Surrogate-model predictions

According to ML-HSE06, As on Hf's site next to I on O's site in polar orthorhombic HfO2 (remark: shallow levels aren't counted) has a position of the -2/-4 level above the VBM of 5.46 eV.

At the ML-estimated HSE06 level, a complex of Re at a Si site and a Na atom at an interstitial site in α-quartz SiO2 shows an energy gain upon Re_Si(0) + Na_i(+1) → Re_Si–Na_i(+1) of 0.33 eV.